Within ML-r2SCAN shifted to the HSE06 gap, UO2Cl2 (space group Pnma) is found to have a static electronic birefringence of 0.146. Within ML-r2SCAN+rVV10 shifted to the HSE06 gap, monoclinic C2HAlO8 (space group #7) is found to have a static electronic birefringence of 0.117. C14H28ZrN2O12 (space group P-1) was studied in ML-r2SCAN+U+rVV10 shifted to the HSE06 gap, where its static electronic birefringence equals 0.121. Within ML-r2SCAN shifted to the HSE06 gap, KTlHgF6 (space group P-31c) is found to have a static electronic birefringence of 0.056. tetragonal ordered Bi2Se1.5S1.5 (space group #141) was studied in ML-r2SCAN+rVV10 shifted to the HSE06 gap, where its static electronic birefringence equals 0.35. Within ML-r2SCAN shifted to the HSE06 gap, monoclinic H5O9CsS2 (space group #14) is found to have a static electronic birefringence of 0.032. Within ML-r2SCAN+rVV10 shifted to the HSE06 gap, triclinic C17Br13BF2Rh2O (space group #2) is found to have a static electronic birefringence of 0.31. tetragonal UK2OBr5 (space group #107) was studied in ML-r2SCAN+U shifted to the HSE06 gap, where its static electronic birefringence equals 0.0181. monoclinic P2O3 (space group #14) was studied in ML-r2SCAN+rVV10 shifted to the HSE06 gap, where its static electronic birefringence equals 0.153. rhombohedral ZnZrF6 (zinc zirconium fluoride) (space group #148) was studied in ML-r2SCAN+U shifted to the HSE06 gap, where its static electronic birefringence equals 0.0037. hexagonal SrAlBO3F2 (space group #190) was studied in ML-r2SCAN shifted to the HSE06 gap, where its static electronic birefringence equals 0.027. tetragonal KCd2GaS4 (potassium cadmium gallium sulfide) (space group #121) was studied in ML-r2SCAN shifted to the HSE06 gap, where its static electronic birefringence equals 0.080. Within ML-r2SCAN+rVV10 shifted to the HSE06 gap, orthorhombic Rb3CuBi2 intermetallic (space group #72) is found to have a static electronic birefringence of 0.72. Within ML-r2SCAN+U shifted to the HSE06 gap, Y2MgNiO6 (space group R-3) is found to have a static electronic birefringence of 0.047. tetragonal AgGaSe2 (silver gallium selenide) (space group #122) was studied in ML-r2SCAN+rVV10 shifted to the HSE06 gap, where its static electronic birefringence equals 0.0269. Within ML-r2SCAN+U shifted to the HSE06 gap, trigonal W3CrAl2O3F6 (space group #159) is found to have a static electronic birefringence of 0.238. monoclinic CsAsN2 (space group #15) was studied in ML-r2SCAN shifted to the HSE06 gap, where its static electronic birefringence equals 0.141. Within ML-r2SCAN shifted to the HSE06 gap, triclinic KPbH3F6 (space group #2) is found to have a static electronic birefringence of 0.029. Within ML-r2SCAN shifted to the HSE06 gap, LiPaVO5 (space group C2/c) is found to have a static electronic birefringence of 0.131. Cs2ThBr4Cl2 (space group C2/m) was studied in ML-r2SCAN+rVV10 shifted to the HSE06 gap, where its static electronic birefringence equals 0.035. monoclinic F6H12N2S2 (space group #14) was studied in ML-r2SCAN+rVV10 shifted to the HSE06 gap, where its static electronic birefringence equals 0.047. rhombohedral LaIClF (space group #160) was studied in ML-r2SCAN shifted to the HSE06 gap + SOC, where its static electronic birefringence equals 0.034. tetragonal Cs2TlSn2F7 (cesium thallium tin fluoride) (space group #139) was studied in ML-r2SCAN shifted to the HSE06 gap, where its static electronic birefringence equals 0.055. Within ML-r2SCAN+rVV10 shifted to the HSE06 gap, tetragonal BaB2Se4 (space group #125) is found to have a static electronic birefringence of 0.152.